Properties predicted by machine learning for real and hypothetical materials (not simulated directly):

When a-B0.43Ba0.39Hf0.18O1.4 is calculated with ML-r²SCAN (remark: a learned potential made the glass), the static dielectric constant ε0 is 11.1.
When amorphous Si56Mo44 oxynitride with 50% N is calculated with ML-r²SCAN (remark: a learned potential made the glass), the static dielectric constant ε0 is 12.4.
When a-Si0.86Mg0.14O1.86 is calculated with ML-r²SCAN (remark: a learned potential made the glass), the static dielectric constant ε0 is 4.51.
We ran ML-r²SCAN on a-Ga0.06P0.17Te0.17S0.6 (remark: a learned potential made the glass) and found that its static dielectric constant ε0 is 11.6.